Estimates from a network trained on simulations for possibly hypothetical materials (not simulated directly):

- a-Si–Ta–La–O (28.5 at.% Si, 3 at.% Ta, 1.7 at.% La and 66.9 at.% O): ML-hybrid DFT (HSE06) (remark: a learned potential made the glass) estimated gap with tail states 5.7 eV